NaZrVPbO6 [R3c], at 300 K | ML-r2SCAN | median speed (heat carriers) 2.3 km/s
Nb₂O₅ [Cm, #8], calculated at 300 K | ML-r2SCAN | median speed (heat carriers) 3.1 km/s
Ga₂HfO₄ [I4₁/a, #88], calculated at 300 K | ML-r2SCAN | median speed (heat carriers) 2.8 km/s
Ag₂MgSnTe₄ [P4̄2m, #111], calculated at 300 K | ML-r²SCAN+rVV10 | median speed (heat carriers) 1.4 km/s
In₄Br₇ [R3̄m, #166], calculated at 300 K | ML-r²SCAN+rVV10 | median speed (heat carriers) 1.08 km/s
Ca₂Mg₃Ir₂Pd₂O₁₁ [C2/m, #12], calculated at 300 K | ML-r2SCAN | median speed (heat carriers) 3.0 km/s
TiSi3SnHg2N8 [C2/c], at 300 K | ML-r2SCAN | median speed (heat carriers) 2.8 km/s
BiRuF₇ [P1̄, #2], calculated at 300 K | ML-r²SCAN+rVV10 | median speed (heat carriers) 1.8 km/s
ZnGaInS₄ [I4̄, #82], calculated at 300 K | ML-r2SCAN | median speed (heat carriers) 2.4 km/s
ZnZrO₃ [R3̄, #148], calculated at 300 K | ML-r2SCAN | median speed (heat carriers) 3.2 km/s
Ba₄La₃Mn₂BO₁₂ [Cmc2₁, #36], calculated at 300 K | ML-r²SCAN+U | median speed (heat carriers) 2.2 km/s
BeSiAsP [I2₁2₁2₁, #24], calculated at 300 K | ML-r2SCAN | median speed (heat carriers) 3.8 km/s
Pr₃Si₂Se₈I [C2/c, #15], calculated at 300 K | ML-r2SCAN | median speed (heat carriers) 1.7 km/s
Sr₆Sc₄SnTe₁₃ [Fd3̄m, #227], calculated at 300 K | ML-r²SCAN+rVV10 | median speed (heat carriers) 1.6 km/s
RbBaP [P6̄2m, #189], calculated at 300 K | ML-r²SCAN+rVV10 | median speed (heat carriers) 1.6 km/s
Cs2SnB2O6 [P-3m1], at 300 K | ML-r2SCAN | median speed (heat carriers) 2.4 km/s